Estimated by a model fitted to DFT

Within estimated r2SCAN+rVV10, L12 VIr₃ (110) grown on L12 VRh₃ (110) is found to have a work of separation of 7.1 J/m². P-62m Pd2Si(11-21) on Pm-3m SrHg(111) was studied in estimated r2SCAN+rVV10, where its work of separation equals 1.9 J/m². cubic HfN (100) grown on hexagonal Co (0001) was studied in estimated r2SCAN+rVV10, where its work of separation equals 3.3 J/m². bcc Na (100) grown on anti-Ruddlesden–Popper Ca₄Bi₂O (001) was studied in estimated r2SCAN+rVV10 (remark: this method failed a lab check: work of separation), where its work of separation equals 0.4 J/m². Within estimated r2SCAN+rVV10, cubic NiAl (110) grown on rhombohedral Ba₂BiSbO₆ (101̄4) (remark: this method failed a lab check: work of separation) is found to have a work of separation of 1.6 J/m². cubic TaN (100) grown on tetragonal RuIn₃ (001) was studied in estimated r2SCAN+rVV10 (remark: this method failed a lab check: work of separation), where its work of separation equals 1.8 J/m². V(110) on Ta2Si(101) (CuAl2 structure) was studied in estimated r2SCAN+rVV10 (remark: this method has passed no lab check, and failed one on pairs that react), where its work of separation equals 4.9 J/m². Hf (0001) deposited on YAlO₃ (001) (orthorhombic perovskite structure) was studied in estimated r2SCAN+rVV10 (remark: this method failed a lab check: a work of adhesion's change between two substrates), where its work of separation equals 2.4 J/m². B2 VTc (111) grown on bcc Mo (110) was studied in estimated r2SCAN+rVV10, where its work of separation equals 4.9 J/m². Within estimated r2SCAN+rVV10, monoclinic Hf₂Te (001) grown on tetragonal SrNb₄O₆ (001) is found to have a work of separation of 1 J/m². Within estimated r2SCAN+rVV10, hexagonal WN (101̄0) grown on orthorhombic LaOS (111) (remark: this method failed a lab check: work of separation) is found to have a work of separation of 0.8 J/m². Within estimated r2SCAN+rVV10, Cmcm CaTi2O4(001) on Im-3m V(110) is found to have a work of separation of 3.1 J/m². Pt(001) on TiO2(101) (anatase structure) was studied in estimated r2SCAN+rVV10 (remark: this method failed a lab check: a work of adhesion's change between two substrates), where its work of separation equals 0.9 J/m². Within estimated r2SCAN+rVV10, hexagonal Zr₅Ge₃ (101̄0) grown on cubic RbAu (110) (remark: this method failed a lab check: work of separation) is found to have a work of separation of 1.6 J/m². Within estimated r2SCAN+rVV10, C15 HfMo₂ (111) grown on hexagonal WS₂ (0001) (remark: this method failed a lab check: work of separation) is found to have a work of separation of 1.9 J/m². Im-3m Li(110) on P4/nmm BiOBr(001) was studied in estimated r2SCAN+rVV10 (remark: this method failed a lab check: work of separation), where its work of separation equals 0.8 J/m². TiSi₂ (001) (Cmcm) grown on rock-salt TbN (100) was studied in estimated r2SCAN+rVV10 (remark: this method failed a lab check: work of separation), where its work of separation equals 1.8 J/m². Within estimated r2SCAN+rVV10, cubic LaH₂ (110) grown on tetragonal Ta₂B (001) is found to have a work of separation of 1.7 J/m². tetragonal CoSn₂ (100) grown on orthorhombic Rb₂PtS₂ (011) was studied in estimated r2SCAN+rVV10 (remark: this method failed a lab check: work of separation), where its work of separation equals 0.4 J/m². Within estimated r2SCAN+rVV10, fcc Ni (111) grown on fcc Au (100) is found to have a work of separation of 3.3 J/m². orthorhombic Pd₃S (001) grown on cubic CeO₂ (110) was studied in estimated r2SCAN+rVV10 (remark: this method failed a lab check: work of separation), where its work of separation equals 1.5 J/m². monoclinic NbTe₂ (101̄) grown on fcc Pb (100) was studied in estimated r2SCAN+rVV10, where its work of separation equals 0.5 J/m². hexagonal NbB₂ (0001) grown on tetragonal Ta₄N₅ (100) was studied in estimated r2SCAN+rVV10, where its work of separation equals 3.9 J/m². Fm-3m Pt(110) on Pnma SrHfO3(010) was studied in estimated r2SCAN+rVV10 (remark: this method failed a lab check: work of separation), where its work of separation equals 2.1 J/m².